Q: What does ML-HSE06 hybrid DFT give for BaRh(SO4)2 (P-1)?
A: The ion-clamped dielectric constant is 2.98.

Task: estimate the ML-r2SCAN meta-GGA result for a neutral Cu vacancy in La6Sc4Zn15Cu5 (P4/nmm) (Cu-rich).
Answer: formation energy 0.64 eV

Task: estimate the ML-r²SCAN+rVV10 result for tetragonal Ba3In2O6(001) grown on rock-salt MgO(100) (remark: this method failed a lab check).
Answer: work per unit area to separate the interface into two free surfaces 0.98 J m⁻²

Task: estimate the ML-r2SCAN meta-GGA result for the (001) surface of TbRh2Cu2 (I4/mmm).
Answer: γ_surf 1.76 J m⁻²

Task: estimate the ML-r²SCAN with hybrid band edges result for amorphous Sc0.8Zr0.2O1.6 on GaP (remark: a learned potential made the glass; this method failed a lab check).
Answer: conduction band offset (Sc0.8Zr0.2O1.6 relative to GaP) 1.29 eV

Task: estimate the ML-HSE06 hybrid DFT result for BaTeO4 (#189).
Answer: ion-clamped dielectric constant 3.15

Q: What does ML-r²SCAN with HSE06 band edges give for calcium-site lanthanum (La_Ca) in CaSn3F12 (#2) (in the growth regime where the defect forms most readily) (remark: further charges may be stable)?
A: The formation energy with the Fermi level at midgap is 0.29 eV.

Q: What does ML-HSE06 + spin-orbit coupling give for the GaP0.4375As0.5625/Al0.4375In0.5625P heterojunction on AlAs(001) (remark: this method failed a lab check)?
A: The valence band lineup (GaAs0.5625P0.4375 measured from In0.5625Al0.4375P) is 0.59 eV.

Task: estimate the ML-r2SCAN meta-GGA result for Y3Au3Ga8 (#12).
Answer: B0 94 GPa

Task: estimate the ML-r2SCAN meta-GGA result for Ba3P4O12F2 (#15).
Answer: heat of formation -3.01 eV per atom

Task: estimate the ML-r²SCAN+U result for MnNb2MoO8 (#65).
Answer: mh* 2.50 m0

Task: estimate the ML-r²SCAN with HSE06 band edges result for YSb on SiGe(001) (remark: this method failed a lab check).
Answer: electron barrier height 0.46 eV

Task: estimate the ML-r2SCAN meta-GGA result for the (10-1) surface of LiAlSeS (P21/m).
Answer: γ_surf 0.34 J m⁻²

Task: estimate the ML-r²SCAN+rVV10 result for Ag2HgGeTe2Se2 (C2) (remark: without LO-TO splitting).
Answer: ω_max(Γ) 263 cm⁻¹

Q: What does ML-r²SCAN+rVV10 give for the CoSi2(110)/ZrSe2 monolayer contact?
A: The unrelaxed separation energy per unit area is 0.76 J m⁻².

Task: estimate the ML-r²SCAN+rVV10 result for bilayer SAsCl (remark: this method failed a lab check).
Answer: energy per unit area required to separate the layers 0.236 J m⁻²